Machine-learning estimates, not calculations

Compound, Space group, System, Theory, Result
β-Ga₂O₃, -, Cd_Ga–Cd_Ga, ML-predicted DFT-HSE06, binding energy (positive if they attract) (Cd_Ga(-1) + Cd_Ga(0) → Cd_Ga–Cd_Ga(-1)) 0.21 eV
rhombohedral AlLaO₃, R3̄c, Y_Al–Zr_Al, ML-DFT-HSE06, binding energy (positive if they attract) (Fermi level at the conduction band's bottom) 0.05 eV
baddeleyite-type HfO₂, -, Fe_Hf–La_Hf, surrogate DFT-HSE06, binding energy (positive if they attract) (between neutral defects) 0.86 eV